Machine-learning estimates, not calculations

Task: estimate the ML-estimated r2SCAN+rVV10 result for the Hf(0001) (P63/mmc)/Sr4P2O(101) (I4/mmm) interface (remark: this method failed a lab check: work of separation).
Answer: work of separation 1.58 J/m²